Surrogate-model predictions

compound  method  remark  work per unit area to separate the interface into two free surfaces [J/m²]
I4/mcm Mo5Ge3(110) covered by I4/mmm NbGa3(101)  ML-estimated r2SCAN+rVV10  -  3.6
I4/mmm Pt2Si(100) on Ibam Ba2ZnAs2(110)  ML-estimated r2SCAN+rVV10  this method failed a lab check: work of separation  1.5
R-3m Ti5Al2C3(0001) covered by I4_1md NbAs(001)  ML-estimated r2SCAN+rVV10  -  4.1
P6_3/mcm Sc5Si3(10-10) covered by Cmmm Ta5B6(010)  ML-estimated r2SCAN+rVV10  -  4.2
P4_2/nmc HfO2(001) covered by R-3m NaYS2(10-14)  ML-estimated r2SCAN+rVV10  -  0.7
P63mc InN(0001)A on F-43m BeS(111)B  ML-estimated r2SCAN+rVV10  -  3.9
Cmcm BaPd(010) on P42/mnm SnO2(100)  ML-estimated r2SCAN+rVV10  this method failed a lab check: work of separation  1.4
P6_3/mmc Hf(10-10) covered by Cmcm CrB(111)  ML-estimated r2SCAN+rVV10  -  4.8
P4_2/mnm CoGa3(111) covered by Im-3m W(110)  ML-estimated r2SCAN+rVV10  -  3.6
Fm-3m Pb(100) covered by Pm-3m ScPt(110)  ML-estimated r2SCAN+rVV10  -  1.5
Cmce Ga(001) covered by I4/mcm CuAl2(101)  ML-estimated r2SCAN+rVV10  -  1.7
Fm-3m AcH2(111) on I41/amd CaCrO4(100)  ML-estimated r2SCAN+rVV10  this method failed a lab check: work of separation  2.4
I4/mmm In(001) covered by Fm-3m Ir2P(100)  ML-estimated r2SCAN+rVV10  -  3.5
P6_3/mmc PdTe(10-10) covered by Pm-3m NbO(100)  ML-estimated r2SCAN+rVV10  -  2.6